Learned estimates of DFT results for known or invented materials (not calculations):

We ran ML-HSE06 with spin–orbit coupling on ZnTe/Hg0.375Zn0.625S0.25Se0.75, pseudomorphic on GaAs0.3125Sb0.6875(110) (remark: this method failed a lab check) and found that its hole barrier from the first layer into the second is 0.68 eV.

When Ti3PtC in Cmcm is calculated with ML-DFT (r2SCAN), the plasma frequency is 2.79 eV.

When a ZrAl3 contact on GaAs (110) is calculated with ML-r2SCAN with HSE06 band edges (remark: this method failed a lab check), the electron barrier is 0.53 eV.

When Sc2CoIr3Si4 in P-4m2 is calculated with ML-DFT (r2SCAN), the plasma frequency is 3.85 eV.